Machine-learning estimates, not calculations

| compound | system | functional | remark | transition level above valence band (+2/0) [eV] |
|---|---|---|---|---|
| diamond cubic Si | H_i-Co_i complex | surrogate hybrid DFT (HSE06) | shallow levels aren't counted | 0.06 |